Approximate values from a learned model for known or invented materials (not simulated directly):

(001) BaSrO4 surface [P21/m], from the bulk band edges by ML-r2SCAN+rVV10 => ionization energy 4.3 eV
As [P63/mmc], dilute Ga solute by ML-r2SCAN => heat of solution from its element 0.1 eV